Surrogate-model predictions

ML-predicted HSE06 hybrid DFT run on α-aluminum(III) oxide, Hf_Al–Ta_Al complex finished: binding energy of the complex (positive if bound) for Hf_Al⁰ + Ta_Al¹⁻ → (Hf_Al-Ta_Al)¹⁻ = 2.18 eV
ML-HSE06 hybrid DFT run on diamond cubic elemental silicon, Co_i–O_i complex finished: binding energy of the complex (positive if bound) for neutral pair from neutral constituents = 0.39 eV
surrogate HSE06 hybrid DFT run on zinc-blende SiGe (No. 216), N_Si–Sb_Si complex, an ordered alloy finished: binding energy of the complex (positive if bound) for neutral pair from neutral constituents = 0.99 eV
surrogate HSE06 hybrid DFT run on monoclinic HfO2 (P21/c), Se on O's site next to Si on Hf's site finished: binding energy of the complex (positive if bound) for Se_O⁰ + Si_Hf⁰ → (Se_O-Si_Hf)⁰ = 1.87 eV